Estimates, from a fitted model

For each compound: ML-estimated mean atomic volume [Å³ per atom]; ML-estimated melting point [K]
RbK2F3, 20.3 1042
In5Ni2, 19.67 896
Cl6Fe2O14Rb3Ru, 18.01 613
CaK2O2, 18.58 1397
InCa3ClS4, 23.7 1492
V3Co2H5C5N2O11.64S0.36, 11.93 953
Na2BaSe2, 29.4 1469
Lu2Zn3Te4O11, 15.38 1311
Mg2Lu, 25.0 1151
OSe3, 23.7 494
B2Be2FMgNaO6 (Cc, No. 9), 9.62 1387
Rh12Ca2P7, 14.36 1750
PbSeF, 21.7 887
AgVBAs2H3O10, 10.91 828
Sn8Na3Cs2Br15Cl6, 32.0 569
Li8Sb4Sn, 21.5 1029
Mg3H7Pd, 9.58 888
Sr2Zn7F18, 12.73 1167
Zn5Cs2P4, 22.9 1299
V3Sr2S9, 21.5 1296
Be3Fe4Ge3TeO12, 13.16 1643
Rh2LiGe, 12.64 1665
Ce2K2Se7O18Br2, 17.37 910
Ag3HfB2, 13.78 1603